{"formula": "film of hexagonal SrAgP(101̄0) on orthorhombic MoO₃(100)", "xc": "ML-r2SCAN+rVV10 with HSE06 band edges", "valence offset (film less substrate) [eV]": 3.17}
{"formula": "film of orthorhombic PtF₄(110) on tetragonal CdP₂(001)", "xc": "ML-r2SCAN+rVV10 with HSE06 band edges", "valence offset (film less substrate) [eV]": -1.20}
{"formula": "VP–AlGaAs₂(001) interface", "xc": "ML-r2SCAN", "interface energy [J/m²]": 1.51}
{"formula": "BaCaReN3", "sg": "P63/mmc", "xc": "ML-HSE06", "estimated band gap [eV]": 2.97}
{"formula": "gold sulfide (Au₅S₃)", "sg": "Amm2", "xc": "ML-r2SCAN+rVV10", "formation energy [eV/atom]": 0.00}
{"formula": "CdSeTe (93.75% Te)/Zn₀.₁₈₇₅Cd₀.₀₆₂₅Mg₀.₇₅Te heterojunction, strained to CdS₀.₀₆₂₅Te₀.₉₃₇₅ (001)", "xc": "ML-HSE06 + spin-orbit coupling", "remark": "this method failed a lab check", "electron barrier from the first layer into the second [eV]": 0.86}
{"formula": "CsH2PO4", "sg": "P21/m", "case": "interstitial P, in the growth that favours it most", "xc": "ML-r2SCAN with HSE06 band edges", "remark": "further charges may be stable", "formation energy with Fermi level in mid gap [eV]": 5.50}
{"formula": "Mg₂Si₂C₃", "sg": "I4̄m2", "xc": "ML-GW (G0W0@r2SCAN)", "estimated band gap [eV]": 2.02}
{"formula": "BeS", "sg": "P63mc", "case": "(10-10) surface", "xc": "ML-r2SCAN", "adsorption energy of OH by r2SCAN [eV]": 0.81}
{"formula": "calcium nickel rhodium nitride (Ca₂NiRhN₂)", "sg": "P4₂/mnm", "xc": "ML-r2SCAN", "estimated band gap [eV]": 0.00}
{"formula": "calcium iridium antimonide (CaIrSb)", "sg": "F4̄3m", "case": "(100) face", "xc": "ML-RPBE", "adsorption energy of CH3 by RPBE [eV]": 0.78}
{"formula": "ScZrCN", "sg": "P4/nmm", "xc": "ML-r2SCAN", "bulk modulus [GPa]": 220}